Neural-network predictions for known or invented materials.

Zr2GeSnTe2 (P-4m2), (001) surface | ML-r²SCAN | vacuum work function 4.7 eV
interface of GaP0.75As0.25 with GaP0.875As0.125, strained to In0.25Ga0.75As (001) | ML-HSE06 + SOC (remark: this method failed a lab check) | ΔE_v (GaAs0.25P0.75 relative to GaAs0.125P0.875) 0.0 eV
(12-30)-oriented ordered BaSe0.25S0.75 surface (P-3, #147) | ML-r2SCAN+rVV10 | ionization potential 4.4 eV
glassy titanium hafnium barium silicon oxide (Hf/(Ti+Hf+Ba+Si) = 0.25, Ba/(Ti+Hf+Ba+Si) = 0.12, Si/(Ti+Hf+Ba+Si) = 0.09) | ML-r2SCAN+rVV10 (remark: a learned potential made the glass) | density ρ 5.4 g/cm^3
B1 Nb5 Si3 (P63/mcm, #193) | ML-r²SCAN | modulus of rigidity 139 GPa
interface of Al0.8125In0.1875As with Ga0.75In0.25As, strained to GaAs (001) | ML-HSE06 + SOC (remark: this method failed a lab check) | ΔE_v (In0.1875Al0.8125As relative to In0.25Ga0.75As) -0.5 eV
Be3 H9 La1 (P1, #1), substitutional scandium on the lanthanum site (ScLa) | ML-HSE06 (remark: further charges may be stable) | (+/0) defect level above the top of the valence band 0.6 eV
glassy Se-As-Ge (38 at.% As and 20 at.% Ge, balance Se) | ML-r2SCAN with HSE06's shift (remark: a learned potential made the glass; this method failed a lab check) | predicted E_Tauc 1.2 eV
ordered Mg0.25Zn0.75CO3 (R-3, #148) | ML-r²SCAN | m_e* 0.9 mₑ
Ag1 Ba1 S4 V1 (P21/m, #11), Ag/S site exchange, charge: 0 | ML-r²SCAN | ΔE for site exchange of a nearby atom pair 2.6 eV
CaAcLuSi2Ge (Pmm2) | ML-r²SCAN | plasma energy ħω_p (r2SCAN) 3.0 eV
(10-10)-oriented Bi3 La1 surface (P63/mmc, #194) | ML-r²SCAN | surface energy 0.4 J/m²
glassy S-Y-Ag-Ga (30 at.% Y, 17 at.% Ag and 5 at.% Ga, balance S) | ML-r2SCAN with HSE06's shift (remark: a learned potential made the glass; this method failed a lab check) | predicted E_Tauc 2.5 eV
C5H4BrClAuN (P21/c) | ML-HSE06 | predicted VBM–CBM gap 3.4 eV
glassy indium silicon oxide (Si/(In+Si) = 0.37) | ML-r²SCAN (remark: a learned potential made the glass) | static relative permittivity ε_r 11
glassy Te-S-Si-Sb (23 at.% S, 15 at.% Si and 11 at.% Sb, balance Te) | ML-HSE06 (remark: a learned potential made the glass) | predicted band gap (tail states excluded) 1.7 eV
Rh14 Si1 Tc1 (P4/mmm, #123) | ML-r²SCAN | Drude plasma frequency 5.3 eV
beta-tungsten, V in dilute solid solution | ML-r²SCAN | E_sol relative to the pure solute element -0.2 eV
crystalline ScTi on amorphous HfO2 with 7 O/nm² between them | ML-r²SCAN (remark: a learned potential made the glass) | unrelaxed work of adhesion 3.5 J/m²
glassy Te-Si-Se (12 at.% Si and 7 at.% Se, balance Te) | ML-r2SCAN+D3 (remark: a learned potential made the glass) | predicted band gap (tail states excluded) 1.0 eV
(001)-oriented In2 O3 Si1 surface (Pmma, #51) | ML-PBEsol | surface energy 0.2 J/m²
(310)-oriented Ba3 Sn1 Te4 surface (Pm-3m, #221) | ML-r2SCAN+rVV10 | surface energy 0.4 J/m²
Y4Hf3O12 (P-1), temperature: 300 | ML-r²SCAN | κ_L (avg., isotopically pure, 300 K, r2SCAN-BTE) 6 W/(m·K)
bilayer Sb2TeS2 | ML-r2SCAN+rVV10 (remark: this method failed a lab check) | work of separation 0.30 J/m²
interface of AlAs with Ga0.875In0.125P, strained to GaAs (110) | ML-HSE06 + SOC (remark: this method failed a lab check) | ΔE_v (AlAs relative to In0.125Ga0.875P) -0.2 eV
S3 Sn1 Sr1 (Pnma, #62), substitutional lithium on the strontium site (LiSr) | ML-HSE06 (remark: further charges may be stable) | (+/0) defect level above the top of the valence band 0.3 eV
MoSr gate electrode on a-ZrO2, with 4.5 interfacial O atoms per nm² | ML-r²SCAN (remark: a learned potential made the glass; this method failed a lab check) | effective work function of the metal on the dielectric 3.5 eV
(001)-oriented C3 Co2 Ge2 Tm4 Y5 surface (P2/m, #10) | ML-PBEsol | vacuum work function 2.9 eV
(001)-oriented Ag3 Li1 S1 Te1 surface (P21, #4) | ML-r2SCAN+rVV10 | surface energy 0.5 J/m²
Bi2 Ca2 Ge3 Rh3 Sr2 Zn8 (Pmmn, #59) | ML-r²SCAN | predicted VBM–CBM gap 0.0 eV
interface of Ge0.25Si0.75 with Ge0.34375Si0.65625, strained to GaAs (001) | ML-HSE06 + SOC (remark: this method failed a lab check) | ΔE_c (Si0.65625Ge0.34375 relative to Si0.75Ge0.25) 0.1 eV
F2 Ge2 Ho3 Li1 O8 (C2/c, #15), substitutional sulfur on the fluorine site (SF) | ML-r2SCAN with HSE06 band edges (remark: further charges may be stable; 4f levels left out) | (0/-) defect level above the top of the valence band 2.8 eV